Crystal	Symmetry	Case	Method	Remark	Result
Sr₂ZrTi₉	P4/mmm, No. 123	-	ML-r2SCAN meta-GGA	-	Debye temperature 316 K
Cd(0001) on VB(101) (CrB structure)	-	-	ML-r²SCAN+rVV10	this method failed a lab check	contact angle 0 degrees
Mn₂Al₆CuIr₁₃	R3m, No. 160	-	ML-r2SCAN meta-GGA	-	magnetisation 0.002 T
LiGa(SO3)2	I-42d	at 300 K	ML-r2SCAN meta-GGA	-	frequency below which heat is carried (50%) 49.9 cm-1